Machine-learning estimates, not calculations

[surrogate HSE06] cassiterite (SnO2), nearest-neighbour pair of a single N atom replacing O and substitutional Ca on the Sn site: binding energy for Ca_Sn(0) + N_O(+4) → Ca_Sn–N_O(+4) = 3.7 eV
[ML-estimated HSE06] rock-salt MgO, first-neighbour pair formed by Ga on the Mg sublattice and the P-on-Mg substitution: defect-pair binding energy for Ga_Mg(+1) + P_Mg(+1) → Ga_Mg–P_Mg(+2) = -0.04 eV
[ML-HSE06] CuAu-I ordered InGaAs2 (P-4m2), single P atom replacing As as a nearest neighbour of Na on the In sublattice, an ordered alloy: binding energy at E_F = mid-gap = 0.13 eV
[ML-HSE06] alpha-quartz SiO2 (P3221), 1NN complex of a single O interstitial with a single Cu interstitial (remark: shallow levels aren't counted): ε(+1/0) measured down from the conduction band edge = 4.93 eV
[estimated HSE06] SiC, interstitial Fe atoms carrying total charge +1, 3C: migration energy = 2.48 eV
[surrogate HSE06] cubic Y2O3, P_Y-V_Y pair (remark: shallow levels aren't counted): -3/-5 transition level relative to the CBM (downward) = 0.12 eV
[ML-predicted HSE06] germanium, Na at an interstitial site in the first coordination shell of the F_i defect: stabilization energy of the pair in F_i(-1) + Na_i(+1) → F_i–Na_i(0) = 0.53 eV
[estimated HSE06] zinc-blende GaAs (F-43m), nearest-neighbor pair of interstitial lithium and interstitial fluorine: pair binding energy (F_i(-1) + Li_i(+1) → F_i–Li_i(0)) = 0.55 eV